Estimates, from a fitted model

# ML-estimated bandgap [electron volts]; ML-estimated volume per atom [Å³]
Cs₃PrH₆: 3.69, 24.0
Sn₀.₉₅In₀.₀₄Ga₀.₀₄Te₀.₉S₀.₁: 0.39, 31.2
AuInSe₁.₉Te₀.₁: 0.98, 26.2
CdAl₂SnAs₄: 1.44, 24.8
Cd₀.₇₅Sc₁.₄₇In₀.₆₃Ag₀.₂Te₄: 0.79, 30.9
Na₂NiF₄: 5.51, 11.99
Ba₂NdNb₀.₉Sb₀.₁O₆: 3.80, 15.70
In₂FeSe₀.₅₁S₃.₄₉: 1.29, 22.6
Rb₂ZnS₂: 3.96, 29.3
Cs₄Ag₉(CrS₃)₄: 1.33, 24.7
SiTe₄Pt₆Se₁₄Br₂₄: 1.51, 29.8
Cs2AgBi0.7As0.3Br6: 2.15, 35.6
Pb₂Na₀.₁₅Sn₀.₈₅SbO₆.₅: 3.23, 14.06
AgAl₀.₈Ga₀.₂Te₂: 1.97, 29.6
Zn₀.₃Cu₀.₇I₂: 2.73, 33.9
Tm₀.₉Sc₀.₁TlS₂: 1.93, 25.0
Rb₂PbI₃Br₃: 1.74, 40.0
cesium stannate: 3.78, 21.8
NaAs2Sb3S10: 1.86, 24.3
As₁.₈₈P₀.₁₂O₃: 4.03, 15.71
TlScTe₃: 0.36, 31.5
MgInGaTe₄: 1.70, 32.8
Ag₃VS₄ (No. 215): 1.29, 24.2
Cd₀.₁₅Mg₀.₈₅Te: 2.95, 33.0
Ba₃CeTi₂O₉: 3.34, 14.37
Ba₂PO₄: 6.23, 16.14
CdGe₀.₇₅Si₀.₂₅P₂: 1.91, 21.9
Nd2S2O: 2.89, 21.0
CuHgAsS₃: 1.54, 21.0
K₂Ga₆Ge₃O₁₄: 4.43, 14.25
Y₄AlS₈: 2.89, 22.5
Cu2Cd0.27SnZn0.73S4: 1.45, 20.4